# Approximate values from a learned model for possibly hypothetical materials

Formula; Symmetry; Method; Static dielectric constant
Cs8TaMo3O16; #2; ML-r2SCAN and HSE06; 7.7
Ti2Mn3CoRu4O20; #1; ML-r2SCAN+U and HSE06; 29.6
Co3OF5; Cm; ML-r2SCAN+U+rVV10 and HSE06; 7.2
CuCr2O6(OH)2; #2; ML-r2SCAN+U, with HSE06's ε∞; 6.8
KPrMgCdS4; #156; ML-r2SCAN and r2SCAN+rVV10; 10.4
ScAl3N4; #8; ML-r2SCANh; 9.2
SrSc2SiO6; #2; ML-r2SCAN; 12.5
fresnoite-type Rb2V3O8; -; ML-r2SCAN+U and HSE06; 8.1
MgCoP2O7 (magnesium cobalt pyrophosphate); #43; ML-r2SCAN+U and HSE06; 7.3
Li2SrSnS4; #121; ML-r2SCAN; 10.4
Zr2TiO6; #136; ML-r2SCAN0; 63.4
HgCl (mercurous chloride); #166; ML-r2SCAN+D4; 10.8
K3GaO3; #12; ML-r2SCAN; 8.3
Ga2SbS4; #87; ML-HSEsol; 18.2
Si3Mo9N16; #9; ML-r2SCAN; 19.7
ScSi2O6; #143; ML-PBE0; 6.08
YTi7Si8O28; #1; ML-r2SCAN+U and HSE06; 9.7
Ti2WO6; #65; ML-r2SCAN+U and HSE06; 60.0
Ac2Te3; #166; ML-r2SCAN+D4; 14.6
MnHPO3·H2O; #9; ML-r2SCAN; 5.70
CuInF5; #15; ML-r2SCAN; 7.0
manganochromite (manganese chromite); -; ML-r2SCAN+U and HSE06; 9.6
Sb2SeS2; #166; ML-r2SCAN and r2SCAN+rVV10; 204
BaCrF5; C2/c; ML-r2SCAN+U and HSE06; 6.26
Nd4CuO7; #12; ML-r2SCAN and HSE06; 18.5
C5H4O3; P-1; ML-r2SCAN; 4.15
CdGa2Te4; Pnma; ML-r2SCAN; 12.1
Lu3NbO7; #2; ML-r2SCAN; 39.7
ThGeO4; Cmmm; ML-r2SCAN; 28.1
La2O2(O2); #12; ML-HSE06; 15.0
Zn3Co2Si10RuO21; P-1; ML-r2SCAN+U and HSE06; 5.99
BaB4S6F2; #2; ML-r2SCAN; 6.03